Wherever a method is named below, the value is a machine-learned estimate of what it would give, not a calculation or measurement. Some random noise has been added.

For the interface between Pd(001) and C-terminated WC(0001) (tungsten carbide type) containing 2/3 ML of C (remark: this method has passed no lab check, and failed one on pairs that react), estimated r2SCAN+rVV10 gives the interfacial work of separation (both surfaces relaxed, impurity retained by the one that binds it more strongly) as 2.3 J/m2.
This section concerns a single Hf interstitial in the interfacial region of amorphous Sc₀.₆La₀.₄O₁.₅/Si(001) (remark: an idealized interface; a learned potential made the glass), whose bulk-to-interface segregation energy in estimated DFT (r2SCAN) is -5.7 eV.
In the case of the Ag(001)/TeO₂(101) (paratellurite type) boundary decorated with 0.80 ML of C (remark: not checked against measurements), the relaxed separation energy per unit area from estimated DFT (r2SCAN) is about 0.7 J/m2.
Here the relaxed work of separation (cost per unit area of detaching the film, with the impurity on the more favourable face) for Pd(111)/La₂O₃(0001) (A-type sesquioxide type) with 13.1 atoms of Cr per square nanometre between film and substrate (remark: not checked against measurements) is given by estimated DFT (r2SCAN) as 1.1 J/m2.
Using estimated hybrid DFT (HSE06), we find that the trapping energy (energy released when the neutral cluster binds one more neutral interstitial) for the Fe_i defect attached to a single Mg2V defect in germanium (Ge) is 1.9 eV.
The estimated hybrid DFT (HSE06) prediction for the E_b for neutral defects (positive = bound) of F_O-Bᵢ in B1 magnesia is 1.1 eV.
Q: What is the estimated hybrid DFT (HSE06) trapping energy (energy released when the neutral cluster binds one more neutral interstitial) for one B atom in an interstitial position attached to the NV cluster in Ge? A: about 4.2 eV.
Estimated DFT (r2SCAN) predicts the separation energy per unit area (after relaxation, impurity kept on the side that minimizes the energy) for Ag(001) on MgF₂(100) (rutile type) with Al impurities at 3.6e14 cm⁻² between them (remark: not checked against measurements) to be 0.3 J/m2.
Using estimated hybrid DFT (HSE06), we find that the association energy (isolated defects minus complex) for neutral pair from neutral constituents for a tungsten interstitial defect paired with a substitutional bismuth impurity at the silicon site in 3C-carborundum is about 0.1 eV.
For Cr on Si's site next to interstitial Sc in diamond cubic Si (Fd-3m), the estimated hybrid DFT (HSE06) E_bind (neutral defects, positive means attraction) is 2.3 eV.
For reference, the estimated DFT (r2SCAN) segregation energy (minimum dopant energy over interface sites minus its energy within the semiconductor) for the In_Si substitutional defect sitting between the V₃Ge film and the Si(111) surface (remark: an idealized interface) is -1.51 eV.
Note on the interface between CuPd(110) and WO₂(100) (tugarinovite type) containing S impurities at 1.4e15 cm⁻² (remark: not checked against measurements): relaxed work of separation (cost per unit area of detaching the film, with the impurity on the more favourable face) with estimated DFT (r2SCAN) is 1.4 J/m2.
What does estimated hybrid DFT (HSE06) give for the pair binding energy of a pair of adjacent defects in 1L-WSe₂ comprising Hf occupying one W site and Al at a site normally held by W (remark: all defects neutral)? 0.9 eV.
The entry for NiAl(110) bonded to MgF₂(110) (rutile type) with 2/3 ML of Cr in between (remark: this method failed a lab check: a work of adhesion's change between two substrates) records the estimated r2SCAN+rVV10 relaxed work of separation (impurity left on the energetically preferred surface) as 0.71 J/m2.
